Estimated by a model fitted to DFT

formula	symmetry	case	theory	result
α-quartz SiO2	P3221	Ga on Si's site next to Y on Si's site	ML-predicted HSE06 hybrid DFT	binding energy (positive if they attract) (Fermi level at the conduction band's bottom) -1.15 eV
monoclinic hafnium(IV) oxide	P2_1/c, no. 14	Fe–C complex (Fe_{i}–C_{i})	surrogate HSE06 hybrid DFT	binding energy (positive if they attract) (C_i(-1) + Fe_i(0) → C_i–Fe_i(-1)) 1.29 eV
monoclinic ordered Hf0.5Zr0.5O2	Pc, no. 7	Ge–Al complex (Ge_{Zr}–Al_{Zr}), chemically ordered alloy	estimated HSE06 hybrid DFT	binding energy (positive if they attract) (between neutral defects) 0.4 eV
wurtzite AlN	P63mc	Y on Al's site next to interstitial Na	ML-estimated HSE06 hybrid DFT	binding energy (positive if they attract) (Y_Al(0) + Na_i(-1) → Y_Al–Na_i(-1)) 0.74 eV
elemental silicon-I	-	Te–Pd complex (Te_{Si}–Pd_{Si})	estimated HSE06 hybrid DFT	binding energy (positive if they attract) (Pd_Si(0) + Te_Si(+2) → Pd_Si–Te_Si(+2)) 0.85 eV
alpha-Al2O3	R-3c	C on O's site next to interstitial vanadium (V, which isn't a vacancy)	estimated HSE06 hybrid DFT	binding energy (positive if they attract) (C_O(+4) + vanadium_i(+3) → C_O–vanadium_i(+7)) -2.9 eV
4H-carborundum	-	B–As complex (B_{C}–As_{C})	estimated HSE06 hybrid DFT	binding energy (positive if they attract) (As_C(+1) + B_C(0) → As_C–B_C(+1)) 0.36 eV
InGaZnO4	P2/m	Sb on Zn's site next to Sr on In's site, an ordered alloy	ML-estimated HSE06 hybrid DFT	binding energy (positive if they attract) (Sb_Zn(+1) + Sr_In(-1) → Sb_Zn–Sr_In(0)) 0.39 eV
hexagonal gallium mononitride	-	Cr–Fe complex (Cr_{i}–Fe_{Ga})	ML-estimated HSE06 hybrid DFT	binding energy (positive if they attract) (Fermi level at mid-gap) 0.97 eV